Q: What does an ML model of a dielectric-dependent hybrid with spin–orbit coupling give for the KTaxNb1−xO3 (x = 0.25)/KNbO3 interface on a (001) LaAlO3 substrate (remark: this method failed a lab check)?
A: The hole barrier from the first layer into the second is -0.02 eV.

Task: estimate the ML model of a dielectric-dependent hybrid with spin–orbit coupling result for the NaTaxSb1−xO3 (x = 0.5)/BaxCa1−xHfO3 (x = 0.5) interface on a (001) KTaO3 substrate (remark: this method failed a lab check).
Answer: hole barrier from the first layer into the second -0.10 eV

Task: estimate the ML model of a dielectric-dependent hybrid with spin–orbit coupling result for the LaScxY1−xO3 (x = 0.5)/SrZrxTi1−xO3 (x = 0.25) interface on a (001) NdGaO3 substrate (remark: this method failed a lab check).
Answer: hole barrier from the first layer into the second 0.15 eV

Task: estimate the ML model of a dielectric-dependent hybrid with spin–orbit coupling result for the PbZrxTi1−xO3 (x = 0.5)/BaSnxTi1−xO3 (x = 0.25) interface on a (001) SrSnO3 substrate (remark: this method failed a lab check).
Answer: hole barrier from the first layer into the second 0.96 eV

Q: What does an ML model of a dielectric-dependent hybrid with spin–orbit coupling give for KNbO3/PbSn0.25Ti0.75O3 on CaTiO3(001) (remark: this method failed a lab check)?
A: The hole barrier from the first layer into the second is -1.28 eV.

Task: estimate the ML model of a dielectric-dependent hybrid with spin–orbit coupling result for the CaSnO3/BiGaxIn1−xO3 (x = 0.5) interface on a (001) LaScO3 substrate (remark: this method failed a lab check).
Answer: hole barrier from the first layer into the second -1.52 eV

Q: What does an ML model of a dielectric-dependent hybrid with spin–orbit coupling give for the CaxPb1−xZrO3 (x = 0.5)/PbZrxTi1−xO3 (x = 0.25) interface on a (001) La0.5Bi0.5Al0.75Sc0.25O3 substrate (remark: this method failed a lab check)?
A: The hole barrier from the first layer into the second is 0.11 eV.

Task: estimate the ML model of a dielectric-dependent hybrid with spin–orbit coupling result for YScO3/Sr0.5Ca0.5Sn0.75Ge0.25O3 on KNbO3(001) (remark: this method failed a lab check).
Answer: hole barrier from the first layer into the second 0.69 eV